Machine-learning estimates, not calculations

Formula  Space group  Case  Method  Remark  Result
4H-carborundum  -  Se–Ti complex (SeC–TiSi)  ML-HSE06 hybrid DFT  shallow levels aren't counted  transition level ε(2+/+) measured from the VBM 1.86 eV
aluminium nitride  -  Ga–C complex (Ga<sub>Al</sub>–C<sub>i</sub>)  ML-HSE06 hybrid DFT  shallow levels aren't counted  transition level ε(2+/+) measured from the VBM 1.74 eV
theta-Al2O3  C2/m  C on Al's site next to F on O's site  ML-HSE06 hybrid DFT  shallow levels aren't counted  transition level ε(+/0) measured from the VBM 4 eV
zircon-type hafnium(IV) silicate  -  La–Ni complex (La<sub>Si</sub>–Ni<sub>i</sub>)  ML-estimated HSE06 hybrid DFT  shallow levels aren't counted  transition level ε(+/0) measured from the VBM 3.04 eV
β-gallium sesquioxide  No. 12  As–H complex (As<sub>Ga</sub>–H<sub>i</sub>)  ML-HSE06 hybrid DFT  shallow levels aren't counted  transition level ε(3+/+) measured from the VBM 2.36 eV
monoclinic hafnium(IV) oxide  No. 14  Na–Ni complex (NaHf–NiHf)  ML-HSE06 hybrid DFT  shallow levels aren't counted  transition level ε(3-/4-) measured from the VBM 2.49 eV
indium gallium zinc oxide  No. 10  In–Sn complex (InGa–SnZn), compositionally ordered alloy  estimated HSE06 hybrid DFT  shallow levels aren't counted  transition level ε(2+/+) measured from the VBM 2.94 eV
CaF2  Fm-3m  B on Ca's site next to B on Ca's site  ML-HSE06 hybrid DFT  shallow levels aren't counted  transition level ε(-/2-) measured from the VBM 7.99 eV